| formula | space group | method | absorption of a small sphere in water (700 to 1350 nm) [μm²/μm³] |
|---|---|---|---|
| Bi₄CoCa | P6₃/mmc | ML-DFT (r2SCAN) | 3.9 |
| Zr2Ag3SnS6 | C2/m | ML-DFT (r2SCAN) | 4.2 |
| InNb₃C | Cmcm | ML-DFT (r2SCAN) | 4.7 |
| La₆AsSe₃S₂ | C2/m | ML-r2SCAN+rVV10 | 26 |
| BiSn₂LaSb₄ | P2₁/m | ML-r2SCAN+rVV10 | 3.1 |
| Pb₃Mg₂Sr₃ | Cmcm | ML-DFT (r2SCAN) | 3.1 |
| Rh₂NiGa₄Ti₈Y₆ | P4/mmm | ML-DFT (r2SCAN) | 4.9 |
| AlV₄C₂P | P4̄3n | ML-DFT (r2SCAN) | 4.9 |
| CuAu5Si | P4/mmm | ML-DFT (r2SCAN) | 2.3 |
| Co₆Zr₅Mg | Immm | ML-DFT (r2SCAN) | 5.3 |
| Al₂Eu₃P₄ | C2/c | ML-DFT (r2SCAN) | 3.6 |
| Ni₃₈V₅Ti₅B₁₂ | Pnma | ML-DFT (r2SCAN) | 3.7 |
| MoPdNb₂ | P4/mmm | ML-DFT (r2SCAN) | 3.6 |
| Mg₅Si₆ | P1̄ | ML-DFT (r2SCAN) | 5.7 |
| Rh₂Tl₅O₁₂ | C2/m | ML-DFT (r2SCAN) | 5.7 |
| Y10Sc14GaIr11 | Pmmm | ML-DFT (r2SCAN) | 5.7 |
| La6P2Te3S | C2/m | ML-r2SCAN+rVV10 | 20 |
| Pt₅Os₇Ni₃AlZr | R3̄m | ML-DFT (r2SCAN) | 2.7 |
| Sn₃Co₃Ga₇As₇ | R3m | ML-r2SCAN+rVV10 | 3.3 |
| Pt₅NiMg₄ | P4/mmm | ML-DFT (r2SCAN) | 4.5 |
| Sn₂InCaTe₄ | P2/m | ML-r2SCAN+rVV10 | 3.5 |
| SnAg₄Ba₂Sb₃ | P4̄m2 | ML-r2SCAN+rVV10 | 10 |
| Ba6Rh2Te | P-31m | ML-DFT (r2SCAN) | 11 |
| Ti₈C₂N | C2/m | ML-DFT (r2SCAN) | 5.4 |